Estimates from a network trained on simulations for possibly hypothetical materials (not simulated directly):

At the ML-DFT (r2SCAN) level, monoclinic Ca3Zn4Ga2 in C2/m shows a bare plasma frequency ωpl of 4.21 eV. At the ML-DFT (r2SCAN) level, tetragonal CaNiIrGa2 in I-4m2 shows a bare plasma frequency ωpl of 4.45 eV.